Surrogate-model predictions

C-terminated Ti3AlC(001) (antiperovskite structure) covered by Sn(100) / estimated r²SCAN+rVV10 (remark: this method has passed no lab check, and failed one on pairs that react) / work of separation (WoS): 2.14 J m-2
Pmmn Ag3Sn(100) on Pnma CoB(110) / estimated r²SCAN+rVV10 / work of interfacial separation: 2.63 J m-2